| Crystal | Functional | Remark | ρ [g/cc] |
|---|---|---|---|
| W0.7Te0.3O0.978N1.148 glass | ML-r2SCAN+rVV10 | a learned potential made the glass | 7.2 |
| In7Ge63Se30 glass | ML-r2SCAN+rVV10 | a learned potential made the glass | 5.1 |